ML-r2SCAN with HSE06 band edges gives ZrRu on a GaP(110) substrate (remark: this method failed a lab check) an electron barrier of 1.05 eV. ML-r2SCAN+rVV10 predicts that P63/mmc Ta2AlC(0001) on P4/mbm Nb3Si2(100) (remark: this method failed a lab check) has a work of separation of 4.35 J/m². ML-r2SCAN and r2SCAN+rVV10 predicts that Au2 Bi2 K1 Na3 in No. 6 has a static dielectric constant of 19.8. ML-HSE06 gives the (120) surface of Be2TeSe in Pmn21 (from the bulk band edges) an ionization potential of 5.80 eV. ML-r²SCAN gives Pt3Te4 on a β-Ga2O3(100) substrate an interface energy of 1.20 J/m². ML-r2SCAN+rVV10 gives C1 Co1 Ta2 in No. 129 an estimated band gap of 0.00 eV. ML-r2SCAN+rVV10 gives amorphous Si50Mg42Al8 oxide (remark: a learned potential made the glass) a density of 2.72 g/cm³. ML-r²SCAN gives the (101) surface of B2 Ge2 Ni1 O8 in No. 142 a surface energy of 1.21 J/m².